Surrogate-model predictions

* orthorhombic Fe3Al2Si4(010)/trigonal PtSe2(0001) interface: estimated r2SCAN+rVV10 work of separation 1.3 J/m²
* Ir(001) on a Sr-terminated orthorhombic perovskite-type SrSnO3(010) substrate: estimated r2SCAN+rVV10 (remark: this method failed a lab check: a work of adhesion's change between two substrates) work of separation 1.2 J/m²
* B2 HoMg(100)/hexagonal Re(10-11) interface: estimated r2SCAN+rVV10 work of separation 3.72 J/m²
* Cmcm ZrGe2(021) on Im-3m Ir3Ge7(110): estimated r2SCAN+rVV10 work of separation 2.1 J/m²
* cubic V3Sb(110)/L12 ThRh3(100) interface: estimated r2SCAN+rVV10 work of separation 6.13 J/m²
* tetragonal Ba2CaWO6(112)/monoclinic SrBi2O4(100) interface: estimated r2SCAN+rVV10 work of separation 0.61 J/m²
* Fm-3m CeO2(111) on P-421m BaS3(101): estimated r2SCAN+rVV10 work of separation 0.62 J/m²
* TiN(001) on a Mo-terminated cubic perovskite-type SrMoO3(001) substrate: estimated r2SCAN+rVV10 (remark: this method has passed no lab check, and failed one on pairs that react) work of separation 1.87 J/m²
* P63/mmc Ti(0001) on I4/mmm Ba2HfS4(001): estimated r2SCAN+rVV10 (remark: this method failed a lab check: work of separation) work of separation 1.6 J/m²
* F-43m SiC(111)B on P-3m1 Hf2N2S(0001): estimated r2SCAN+rVV10 work of separation 1.75 J/m²
* P-6m2 MoC(10-10) on Pm-3m LaCd(111): estimated r2SCAN+rVV10 work of separation 2.99 J/m²
* fcc Pt(110)/half-Heusler LiAlGe(110) interface: estimated r2SCAN+rVV10 (remark: this method failed a lab check: work of separation) work of separation 3.94 J/m²
* orthorhombic Bi2SiO5(100)/tetragonal MgAs4(101) interface: estimated r2SCAN+rVV10 work of separation 1.12 J/m²
* fcc Pt(100)/cubic Co2MnSi(211) interface: estimated r2SCAN+rVV10 work of separation 4.63 J/m²
* tetragonal WSi2(001)/cubic La(111) interface: estimated r2SCAN+rVV10 work of separation 3.49 J/m²
* Pm-3m NbO(100) on P4/mmm NbRu(101): estimated r2SCAN+rVV10 work of separation 4.7 J/m²
* Re(0001) on a bixbyite-type Sc2O3(110) substrate: estimated r2SCAN+rVV10 (remark: this method failed a lab check: a work of adhesion's change between two substrates) work of separation 1.52 J/m²
* rhombohedral Ti8C5(01-15)/bcc Nb(100) interface: estimated r2SCAN+rVV10 work of separation 3.53 J/m²
* orthorhombic CaTi2O4(001)/delafossite PtCoO2(11-20) interface: estimated r2SCAN+rVV10 work of separation 3.14 J/m²
* cubic LaPd3(111)/cubic SrF2(111) interface: estimated r2SCAN+rVV10 (remark: this method failed a lab check: work of separation) work of separation 0.58 J/m²
* rock-salt InTe(111)/monoclinic Nb2O5(100) interface: estimated r2SCAN+rVV10 (remark: this method failed a lab check: work of separation) work of separation 0.6 J/m²
* L12 NbRh3(111)/tetragonal InPS4(100) interface: estimated r2SCAN+rVV10 (remark: this method failed a lab check: work of separation) work of separation 1.96 J/m²
* bcc Mo(100)/cubic YSe(100) interface: estimated r2SCAN+rVV10 work of separation 2.13 J/m²
* hexagonal Ru2B3(10-11)/MAX-phase Ti2GaN(0001) interface: estimated r2SCAN+rVV10 work of separation 5.71 J/m²
* tetragonal ZrAl3(101)/β-KBiS2(10-14) interface: estimated r2SCAN+rVV10 (remark: this method failed a lab check: work of separation) work of separation 1.54 J/m²
* Cu(001) on BN(110) (zinc blende structure): estimated r2SCAN+rVV10 (remark: this method failed its lab check) work of separation 1.39 J/m²
* hexagonal Ta5N6(0001)/rhombohedral LaAlO3(0001) interface: estimated r2SCAN+rVV10 (remark: this method failed a lab check: work of separation) work of separation 2.65 J/m²
* R-3c LaCuO3(01-12) on P-62m TaN(10-11): estimated r2SCAN+rVV10 work of separation 4.69 J/m²
* rhombohedral Bi3Se4(0001)/orthorhombic NiGe(001) interface: estimated r2SCAN+rVV10 work of separation 1.23 J/m²
* orthorhombic MoP2(010)/cubic Mo3Ga(100) interface: estimated r2SCAN+rVV10 work of separation 3.45 J/m²
* fcc Pt(111)/tetragonal RbAgO(101) interface: estimated r2SCAN+rVV10 (remark: this method failed a lab check: work of separation) work of separation 1.11 J/m²
* monoclinic Bi2In4S9(100)/cubic AlAs(110) interface: estimated r2SCAN+rVV10 work of separation 0.77 J/m²